Properties predicted by machine learning for possibly hypothetical materials (not simulated directly):

Within ML-r²SCAN, the (100) face of Bi3Mg4 (I-43d) is found to have a γ_surf of 0.37 J/m². Within ML-r²SCAN, MgY2O4 (P2_1/c) is found to have an electronic contribution to the dielectric constant from r2SCAN of 3.73.